tetragonal Mo3B2 (100)/hexagonal BaAgSb (0001) interface by ML-r2SCAN+rVV10 with HSE06 band edges (remark: this method failed a lab check) → Ec − EF at the interface 0.5 eV
PtMoO4 (space group P21/c) by ML-r2SCAN+U → CBM effective mass 1.3 m_e
tetragonal Sr4As2O (001)/cubic CdTe (100) by ML-r2SCAN+rVV10 with HSE06 band edges → valence band offset (film relative to the substrate) 0.2 eV
hexagonal C5PdSi (space group P63/mmc), (20-23)-oriented surface by ML-RPBE → S adsorption energy (RPBE) -0.7 eV
non-crystalline Te46Se25Ge17As12 by ML-r2SCAN+D3 (remark: a learned potential made the glass) → energy of formation per atom 0.0 eV/atom
monoclinic Li2Sc3AgI8N4 (space group P21/c) by ML-r2SCAN+rVV10 → bulk elastic modulus 20 GPa
Fe(110) on C(111) (diamond structure) by ML-r2SCAN+rVV10 with HSE06 band edges → Ec − EF at the interface 3.9 eV
monoclinic CsK2Rb2YGeS5 (space group C2/c) by ML-r2SCAN+rVV10 → bulk elastic modulus 24 GPa